# Output of a DFT surrogate for known or invented materials

[ML-r²SCAN+U] clinopyroxene MnSrGe2O6: ρ = 4.92 g/cm3